At the ML-r²SCAN level, a (031) slab of Be1 Li4 O3 (Imm2) shows a surface energy of 0.77 J/m2.